Estimated by a model fitted to DFT

{"formula": "P6222 TaGe2(10-11) on R-3m NaInS2(10-14)", "xc": "surrogate r²SCAN+rVV10", "remark": "this method failed a lab check: work of separation", "ideal work of separation (W_sep) [J m-2]": 0.82}
{"formula": "P3221 SiO2 (10-10)/R-3c Cr2O3 (01-12)", "xc": "surrogate r²SCAN+rVV10", "ideal work of separation (W_sep) [J m-2]": 3.57}
{"formula": "Cmcm YGe (111)/P4/mmm TiAlN2 (001) [rock salt (100)]", "xc": "surrogate r²SCAN+rVV10", "ideal work of separation (W_sep) [J m-2]": 1.61}
{"formula": "P63/mcm Hf5Si3 (10-10)/P-3m1 La2O2Se (01-11)", "xc": "surrogate r²SCAN+rVV10", "remark": "this method failed a lab check: work of separation", "ideal work of separation (W_sep) [J m-2]": 1.76}
{"formula": "Pm-3m CuAu3 (111)/Pm-3n V3Si (111)", "xc": "surrogate r²SCAN+rVV10", "ideal work of separation (W_sep) [J m-2]": 3.52}
{"formula": "Pm-3m ErMg(110) on Pm-3m LaSn3(110)", "xc": "surrogate r²SCAN+rVV10", "ideal work of separation (W_sep) [J m-2]": 2.06}
{"formula": "Fm-3m Rh (111)/Cmcm CaSO4 (100)", "xc": "surrogate r²SCAN+rVV10", "remark": "this method failed a lab check: work of separation", "ideal work of separation (W_sep) [J m-2]": 0.57}
{"formula": "I4/m Nb5Te4 (110)/I4/mcm Mo2B (211)", "xc": "surrogate r²SCAN+rVV10", "ideal work of separation (W_sep) [J m-2]": 2.08}
{"formula": "Ta (110)/Si-ended X1 oxyorthosilicate-type La2SiO5 (010) stack", "xc": "surrogate r²SCAN+rVV10", "remark": "this method failed a lab check: a work of adhesion's change between two substrates", "separation work [J m-2]": 1.38}
{"formula": "P63/mmc Ti2GaN (0001)/P63/mmc LiO (11-20)", "xc": "surrogate r²SCAN+rVV10", "remark": "this method failed a lab check: work of separation", "ideal work of separation (W_sep) [J m-2]": 8.6}
{"formula": "CuZn (110)/molybdenum disilicide-type MoSi2 (101) stack", "xc": "surrogate r²SCAN+rVV10", "remark": "this method has passed no lab check, and failed one on pairs that react", "separation work [J m-2]": 2.96}
{"formula": "Sr (001)/C-ended tungsten carbide-type WC (0001) stack", "xc": "surrogate r²SCAN+rVV10", "remark": "this method has passed no lab check, and failed one on pairs that react", "separation work [J m-2]": 3.06}
{"formula": "P6/mmm BaAg5 (11-21)/P63/m Nb3Se4 (10-10)", "xc": "surrogate r²SCAN+rVV10", "ideal work of separation (W_sep) [J m-2]": 1.23}
{"formula": "Fm-3m Au (111)/Fm-3m CaS (100)", "xc": "surrogate r²SCAN+rVV10", "remark": "this method failed a lab check: work of separation", "ideal work of separation (W_sep) [J m-2]": 0.8}
{"formula": "F-43m CdS (110)/R-3m SrZrN2 (10-14)", "xc": "surrogate r²SCAN+rVV10", "ideal work of separation (W_sep) [J m-2]": 0.82}
{"formula": "F-43m NbFeSb (110)/R-3m KBiS2 (10-14)", "xc": "surrogate r²SCAN+rVV10", "ideal work of separation (W_sep) [J m-2]": 1.3}
{"formula": "Im-3m Fe(111) on Fm-3m Rb2TeCl6(111)", "xc": "surrogate r²SCAN+rVV10", "remark": "this method failed a lab check: work of separation", "ideal work of separation (W_sep) [J m-2]": 0.99}
{"formula": "I4/mmm NbGa3 (112)/Fm-3m ScB12 (110)", "xc": "surrogate r²SCAN+rVV10", "ideal work of separation (W_sep) [J m-2]": 3.15}
{"formula": "Pm-3m PrCd (110)/P42/mnm MoO2 (101)", "xc": "surrogate r²SCAN+rVV10", "ideal work of separation (W_sep) [J m-2]": 2.59}
{"formula": "Pnma TiSi (110)/R-3c ScBO3 (10-14)", "xc": "surrogate r²SCAN+rVV10", "remark": "this method failed a lab check: work of separation", "ideal work of separation (W_sep) [J m-2]": 1.25}
{"formula": "P63/mmc Os (10-10)/P63/mmc Dy (10-11)", "xc": "surrogate r²SCAN+rVV10", "ideal work of separation (W_sep) [J m-2]": 4.29}
{"formula": "Fm-3m HoTe (100)/P63mc GaN (10-10)", "xc": "surrogate r²SCAN+rVV10", "remark": "this method failed a lab check: work of separation", "ideal work of separation (W_sep) [J m-2]": 1.37}
{"formula": "Fm-3m Co2MnSi(110) on Fm-3m NbC(100)", "xc": "surrogate r²SCAN+rVV10", "ideal work of separation (W_sep) [J m-2]": 2.71}
{"formula": "Pm-3m TmAu (110)/Fm-3m Cu (110)", "xc": "surrogate r²SCAN+rVV10", "ideal work of separation (W_sep) [J m-2]": 3.03}
{"formula": "K (110)/SiO2 (101) (α-cristobalite type) stack", "xc": "surrogate r²SCAN+rVV10", "remark": "this method failed a lab check: a work of adhesion's change between two substrates", "separation work [J m-2]": 0.37}
{"formula": "Ir (111)/MnP-type NiSi (111) stack", "xc": "surrogate r²SCAN+rVV10", "remark": "this method has passed no lab check, and failed one on pairs that react", "separation work [J m-2]": 4.37}
{"formula": "Al (001)/orthorhombic perovskite-type YAlO3 (100) stack", "xc": "surrogate r²SCAN+rVV10", "remark": "this method failed a lab check: a work of adhesion's change between two substrates", "separation work [J m-2]": 1.36}
{"formula": "Fm-3m Al (100)/Pnma PtSi (101)", "xc": "surrogate r²SCAN+rVV10", "ideal work of separation (W_sep) [J m-2]": 2.58}
{"formula": "I4/mcm Ta2Ni (211)/F-43m CuI (110)", "xc": "surrogate r²SCAN+rVV10", "remark": "this method failed a lab check: work of separation", "ideal work of separation (W_sep) [J m-2]": 1.88}
{"formula": "P63/mmc Nb2GaC (10-10)/Fd-3m ZrMo2 (110)", "xc": "surrogate r²SCAN+rVV10", "ideal work of separation (W_sep) [J m-2]": 3.52}
{"formula": "Immm Na2PtO2 (011)/Pnma GdAlO3 (110)", "xc": "surrogate r²SCAN+rVV10", "ideal work of separation (W_sep) [J m-2]": 1.42}
{"formula": "Pnnm CrB4 (001)/I4/mcm Mo5Si3 (101)", "xc": "surrogate r²SCAN+rVV10", "ideal work of separation (W_sep) [J m-2]": 4.53}